ML-HSE06 with spin–orbit coupling gives an Al0.4375In0.5625P/ZnSe0.625S0.375 heterostructure (substrate: Al0.75Ga0.25As(001)) (remark: this method failed a lab check) an Ev(In0.5625Al0.4375P) - Ev(ZnS0.375Se0.625) of 0.34 eV.
ML-DFT-r2SCAN gives Cs5Lu2Sc3As2Se6 (Imma) a K0 of 27.4 GPa.
ML-r²SCAN+rVV10 predicts that a-HfAlON (25.1 at.% Hf, 12.9 at.% Al, 47.1 at.% O and 14.9 at.% N) (remark: a learned potential made the glass) has a Young's modulus of 163 GPa.
ML-DFT-r2SCAN gives SrSi7As5P5 (P-4m2) an electronic part of the relative permittivity (εel) of 10.3.